Estimates, from a fitted model

In Ag0.08Cu0.92AlGeTe4 the ML-estimated band gap is 0.05 electron-volts at room temperature.
In Te0.98PbSe0.02 the ML-estimated band gap is 0.23 electron-volts at room temperature.
In Re0.85Ta0.15SSe the ML-estimated band gap is 1.4 electron-volts at room temperature.
In TiFe0.931Os0.399Sb the ML-estimated band gap is 0.17 electron-volts at room temperature.
In CoBiSeO the ML-estimated band gap is 0.07 electron-volts at room temperature.
In Ba2Os2O7 the ML-estimated band gap is 0.05 electron-volts at room temperature.
In K3Sb2I9 the ML-estimated band gap is 2.0 electron-volts at room temperature.
In Rb1.8H0.2O2 the ML-estimated band gap is 3.3 electron-volts at room temperature.
In Fe(IO3)2 the ML-estimated band gap is 2.8 electron-volts at room temperature.
In Ta2Ba4Zr2O13 the ML-estimated band gap is 5.0 electron-volts at room temperature.
In Na2MnO2 the ML-estimated band gap is 2.9 electron-volts at room temperature.
In Fe0.5Mg0.5WN2 the ML-estimated band gap is 0.76 electron-volts at room temperature.